At the ML-r2SCAN+rVV10 with HSE06 band edges level, C2221 Y3TaO7(010) on Pm-3m SrTiO3(100) shows a ΔE_v (film relative to the substrate) of 0.34 eV.
According to ML-r2SCAN, the (211) surface plane of Hf3 N1 Sc3 (Fd-3m, No. 227) has a surface energy of 1.71 J m⁻².
At the ML-r2SCAN+rVV10 with HSE06 band edges level, Li_i in ordered AlAs0.75P0.25 (P-43m, No. 215) (remark: further charges may be stable) shows an E(1+/0) - E_VBM of 1.95 eV.
According to ML-r2SCAN, neutral Vac_Ga in Al2 Ga1 V6 (P-1, No. 2) (under gallium-rich conditions) has a formation energy E_f of 2.77 eV.
At the ML-r2SCAN+rVV10 with HSE06 band edges level, the IrTe2/monolayer GeSe junction (remark: this method failed a lab check) shows an n-type barrier height of 1.53 eV.
At the ML-r2SCAN+D4 level, Al24 Co2 Cr1 Np1 (Cc, No. 9) shows an elastic shear modulus of 63 GPa.
At the ML-r2SCAN+rVV10 level, amorphous Si76Hf24 oxynitride with 26% N (remark: a learned potential made the glass) shows a Young's modulus of elasticity of 111 GPa.
According to an ML model of a dielectric-dependent hybrid + SOC, the K0.5Na0.5Ta0.25Nb0.75O3/Pb0.5Sr0.5HfO3 heterojunction grown on BaTiO3(001) (remark: this method failed a lab check) has a ΔE_c (second layer relative to the first layer) of 1.60 eV.